A fitted model's guesses for real and hypothetical materials:

We ran ML-r2SCAN+U on W4O7 in Fd-3m, No. 227 and found that its estimated Eg is 1.53 eV. We ran ML-r2SCAN on Hf24Si7CO64 in P-42m, No. 111 (remark: without LO-TO splitting) and found that its maximum zone-center phonon frequency (no LO-TO splitting) is 1003 cm⁻¹. We ran ML-r2SCAN with HSE06 band edges on interstitial phosphorus (P_i) in Al2(CN2)3 in R-3c, No. 167 (remark: further charges may be stable) and found that its (0/+) CTL above the VBM is 2.53 eV. We ran ML-r2SCAN+rVV10 on BeGe2Sb2 in P1, No. 1 and found that its E_f is 0.00 eV/atom. When β-In0.5Al0.5GaO3/β-Ga0.5Al1.5O3, (001) orientation, at the in-plane lattice constant of β-Al0.5Ga1.5O3 is calculated with an ML model of a dielectric-dependent hybrid with spin–orbit coupling (remark: this method failed a lab check), the Ev(β-Al0.5In0.5GaO3) - Ev(β-Al1.5Ga0.5O3) is 0.60 eV. When an arsenic dopant on a germanium site (As_Ge) in Li4GeO4 in Cmcm, No. 63 is calculated with ML-HSE06 (remark: further charges may be stable), the (0/+) CTL above the VBM is 4.16 eV. When the crystalline Ta3WN4/SiO2 interface is calculated with ML-r2SCAN (remark: a learned potential made the glass), the work of adhesion Wad for rigid separation is 0.54 J m-2. We ran ML-r2SCAN+rVV10 with HSE06 band edges on cubic CdS(110) grown on CaIn2P2(10-10) and found that its Ev(CdS) - Ev(CaIn2P2) is -2.43 eV. When a Cu6Sn5(110) contact to cubic ZnS(110) is calculated with ML-r2SCAN+rVV10 with HSE06 band edges (remark: this method failed a lab check), the n-type SBH is 1.56 eV. When melt-quenched amorphous MoSi (atomic ratio Mo:Si = 94:6, density 3.450 g/cm³) is calculated with ML-r2SCAN+rVV10 (remark: a learned potential made the glass), the Young's modulus is 377 GPa. When the (112) HfTe2 surface in I4/mcm, No. 140 is calculated with ML-r2SCAN+rVV10, the workfunction is 4.89 eV. We ran ML-r2SCAN with HSE06 band edges on LaCu2 on Ga2AsSb(110) (remark: this method failed a lab check) and found that its n-type SBH is 0.05 eV. We ran ML-r2SCAN+rVV10 on single-layer PtSe2 contacted by Os(0001) and found that its work of adhesion W_adh for rigid separation is 1.75 J m-2. When WSi3 on amorphous Al2O3 is calculated with ML-r2SCAN (remark: a learned potential made the glass; this method failed a lab check), the effective work function is 4.19 eV. When a bismuth dopant on a tin site (Bi_Sn) in Cd2SnSiAs4 in I-4, No. 82 is calculated with ML-r2SCAN+rVV10 with HSE06 band edges (remark: further charges may be stable), the (0/+) CTL above the VBM is 0.69 eV. We ran ML-HSE06 on interstitial fluorine (F_i) in Ba3MgAs2F2 in P-1, No. 2 (remark: further charges may be stable) and found that its (−/0) CTL above the VBM is 0.41 eV. When a vanadium dopant on a terbium site in xenotime TbPO4 is calculated with ML-r2SCAN with HSE06 band edges (remark: further charges may be stable; 4f levels left out), the (0/+) CTL above the VBM is 1.65 eV. We ran ML-r2SCAN on the crystalline HfMoC2/HfO2 interface (remark: a learned potential made the glass) and found that its work of adhesion Wad for rigid separation is 1.99 J m-2. We ran ML-HSEsol on La9ScAl4S21 in Amm2, No. 38 (remark: without LO-TO splitting) and found that its maximum zone-center phonon frequency (no LO-TO splitting) is 503 cm⁻¹. We ran ML-r2SCAN on Ta3SiAs3O18 in P-1, No. 2 (absolute temperature 300 K) and found that its κL (isotopically pure) is 4.7 W/(m K). We ran ML-r2SCAN on the (11-22) Y2CuGe3 surface in P6/mmm, No. 191 and found that its N adsorption energy (r2SCAN) is -0.65 eV. When a neutral vacant platinum site (Va_Pt) in Li2PtMg in F-43m, No. 216 (μ_Pt at the Pt-rich limit) is calculated with ML-r2SCAN, the E_f is 2.49 eV. We ran ML-r2SCAN on an isolated Al solute atom in Ca in Im-3m, No. 229 and found that its solution enthalpy referenced to the pure solute element is 0.03 eV. We ran ML-r2SCAN+U on CuNbO3 in P-1, No. 2 (remark: without LO-TO splitting) and found that its maximum zone-center phonon frequency (no LO-TO splitting) is 849 cm⁻¹.